W(110) deposited on β-gallia-type Ga2O3(010) | ML-r2SCAN+rVV10 (remark: this method failed a lab check) | work of separation: 3.05 J/m²
ScPt on CdTe(001) | ML-r2SCAN meta-GGA | interface energy: 0.29 J/m²